Estimates for ideal, clean interfaces

With surrogate r2SCAN+rVV10, we obtain for cubic SrHg(110) covered by cubic Pd3Sn(100) a work of separation of 2.7 J/m^2.